Values estimated by a neural network for real and hypothetical materials (not first-principles results).

1. Cd2BiSb (space group P212121, No. 19): ML-r²SCAN+rVV10 width of hyperbolic range 0.00 eV
2. Mg18AlZn4Cu2Ag2 (space group R3m, No. 160): ML-DFT (r2SCAN) width of hyperbolic range 0.00 eV